| compound | space group | method | remark | result |
|---|---|---|---|---|
| cubic Ba2NbO6Rh | Fm-3m | ML-HSE06 | - | predicted band gap 2.80 eV |
| EuSi2 on AlGaN2(0001) | - | ML-r2SCAN with HSE06 band edges | this method failed a lab check | n-type Schottky barrier height 0.89 eV |
| 2L-PdSeS | - | ML-r2SCAN+rVV10 | this method failed a lab check | interlayer separation energy 0.413 J/m^2 |
| (010)-oriented orthorhombic Ag2Sm3Y3 surface | Cmcm | ML-r²SCAN | - | workfunction 3.01 eV |